- hexagonal CoFeO₂ (P6₃/mmc, no. 194): ML-r²SCAN+U ab-plane effective electron mass 3.1 m_0
- Sc12Mg3Ca (P4/mmm): ML-r2SCAN density of states at the Fermi level 0.93 per eV per atom
- monoclinic Mg₇ZnGe₃Te₂Se₁₂ (Pm, no. 6): ML-r²SCAN+rVV10 cV(298 K) 0.351 kJ/(kg K)
- orthorhombic Gd₃AlO₆ (Cmc2₁, no. 36): ML-r2SCAN cV(298 K) 0.326 kJ/(kg K)